Estimated by a model fitted to DFT

| compound | theory | remark | work of separation per unit area [J m⁻²] |
|---|---|---|---|
| P4/mbm Mo3B2(110) on Pa-3 PdAs2(110) | surrogate r2SCAN+rVV10 | - | 3.57 |
| hexagonal GaN (112̄0) with a ZrH₂ (101) overlayer | surrogate r2SCAN+rVV10 | this method failed a lab check: work of separation | 1.82 |